Rough figures, taken from calculations and perturbed at random

monoclinic HfO2 [P21/c], Si on Hf's site next to Ti on Hf's site / approximate HSE06 (remark: Si_Hf–Ti_Hf(-4) may not be converged; some electrons of Si_Hf(-2) may be the host's own) / binding energy (positive if they attract) (Fermi level at the conduction band's bottom): -0.36 eV
wurtzite BeO, Cu interstitial with charge 0, unpaired electrons: 1 / approximate r2SCAN / long-range migration barrier (within the (0 0 1) plane): 0.89 eV
monoclinic ZrO2 [P21/c], Ge_Zr-N_O pair / approximate HSE06 / fixed-charge binding energy for Ge_Zr(0) + N_O(-1) → Ge_Zr–N_O(-1): 0.33 eV
anatase TiO2, one Nb atom in place of a host Ti atom in the first coordination shell of substitutional Mg on the Ti site / approximate HSE06 (remark: the host may rearrange around Mg_Ti–Nb_Ti(+1)) / binding energy (positive if they attract) (Mg_Ti(0) + Nb_Ti(+1) → Mg_Ti–Nb_Ti(+1)): 0.23 eV